## interface of AlAs with Al₀.₀₆₂₅Ga₀.₉₃₇₅As₀.₇₅Sb₀.₂₅ (substrate: Ge(110))
ML-HSE06+SOC results
remark: this method failed a lab check
ΔEc (Al₀.₀₆₂₅Ga₀.₉₃₇₅As₀.₇₅Sb₀.₂₅ relative to AlAs): 0.1 eV

## interface of InₓGa₁₋ₓN (x = 0.375) with AlₓGa₁₋ₓN (x = 0.125) (substrate: Al₀.₁₈₇₅Ga₀.₈₁₂₅N(0001))
ML-HSE06+SOC results
remark: this method failed a lab check
ΔEc (Al₀.₁₂₅Ga₀.₈₇₅N relative to In₀.₃₇₅Ga₀.₆₂₅N): 1.1 eV

## interface of Si₁₋ₓGeₓ (x = 0.3125) with Si₁₋ₓSnₓ (x = 0.0625) (substrate: Si₀.₇₅Ge₀.₂₅(001))
ML-HSE06+SOC results
remark: this method failed a lab check
ΔEc (Si₀.₉₃₇₅Sn₀.₀₆₂₅ relative to Si₀.₆₈₇₅Ge₀.₃₁₂₅): -0.1 eV

## Al0.3125Ga0.6875Sb/In0.5Al0.5As0.625Sb0.375 on InAs0.75Sb0.25(001)
ML-HSE06+SOC results
remark: this method failed a lab check
ΔEc (In₀.₅Al₀.₅As₀.₆₂₅Sb₀.₃₇₅ relative to Al₀.₃₁₂₅Ga₀.₆₈₇₅Sb): -0.4 eV

## interface of In₀.₅Al₀.₅As₀.₈₇₅P₀.₁₂₅ with InₓGa₁₋ₓP (x = 0.9375) (substrate: In₀.₅Ga₀.₅As(001))
ML-HSE06+SOC results
remark: this method failed a lab check
ΔEc (In₀.₉₃₇₅Ga₀.₀₆₂₅P relative to In₀.₅Al₀.₅As₀.₈₇₅P₀.₁₂₅): -0.3 eV

## interface of GaSb with In₀.₁₈₇₅Al₀.₈₁₂₅As₀.₂₅Sb₀.₇₅ (substrate: GaSb(110))
ML-HSE06+SOC results
remark: this method failed a lab check
ΔEc (In₀.₁₈₇₅Al₀.₈₁₂₅As₀.₂₅Sb₀.₇₅ relative to GaSb): 0.4 eV

## interface of Si₁₋ₓGeₓ (x = 0.90625) with Si₁₋ₓGeₓ (x = 0.875) (substrate: Ge(110))
ML-HSE06+SOC results
remark: this method failed a lab check
ΔEc (Si₀.₁₂₅Ge₀.₈₇₅ relative to Si₀.₀₉₃₇₅Ge₀.₉₀₆₂₅): 0.0 eV

## In0.3125Ga0.6875As/AlAs on Ge0.9375Sn0.0625(001)
ML-HSE06+SOC results
remark: this method failed a lab check
ΔEc (AlAs relative to In₀.₃₁₂₅Ga₀.₆₈₇₅As): 0.4 eV

## In0.25Ga0.75As/AlP on In0.6875Al0.3125P(001)
ML-HSE06+SOC results
remark: this method failed a lab check
ΔEc (AlP relative to In₀.₂₅Ga₀.₇₅As): 0.0 eV

## interface of InₓGa₁₋ₓAs (x = 0.25) with In₀.₈₁₂₅Ga₀.₁₈₇₅As₀.₆₈₇₅P₀.₃₁₂₅ (substrate: InP(001))
ML-HSE06+SOC results
remark: this method failed a lab check
ΔEc (In₀.₈₁₂₅Ga₀.₁₈₇₅As₀.₆₈₇₅P₀.₃₁₂₅ relative to In₀.₂₅Ga₀.₇₅As): 0.0 eV

## interface of In₀.₄₃₇₅Al₀.₃₇₅Ga₀.₁₈₇₅As with Al₀.₈₁₂₅Ga₀.₁₈₇₅As₀.₃₁₂₅P₀.₆₈₇₅ (substrate: In₀.₆₂₅Ga₀.₃₇₅P(001))
ML-HSE06+SOC results
remark: this method failed a lab check
ΔEc (Al₀.₈₁₂₅Ga₀.₁₈₇₅As₀.₃₁₂₅P₀.₆₈₇₅ relative to In₀.₄₃₇₅Al₀.₃₇₅Ga₀.₁₈₇₅As): -0.1 eV

## interface of InₓAl₁₋ₓAs (x = 0.75) with In₀.₂₅Al₀.₇₅As₀.₂₅Sb₀.₇₅ (substrate: InP(001))
ML-HSE06+SOC results
remark: this method failed a lab check
ΔEc (In₀.₂₅Al₀.₇₅As₀.₂₅Sb₀.₇₅ relative to In₀.₇₅Al₀.₂₅As): 0.8 eV